Estimated by a model fitted to DFT

Calculations on the cubic Xe(110)/monoclinic Al₂O₃(100) interface with ML-predicted r2SCAN+rVV10 yield a work per unit area to separate the interface into two free surfaces of 0.15 J/m2.
Calculations on the tetragonal AlGaAs₂(112) [zincblende (110)]/orthorhombic SrHfO₃(001) interface with ML-predicted r2SCAN+rVV10 yield a work per unit area to separate the interface into two free surfaces of 1.62 J/m2.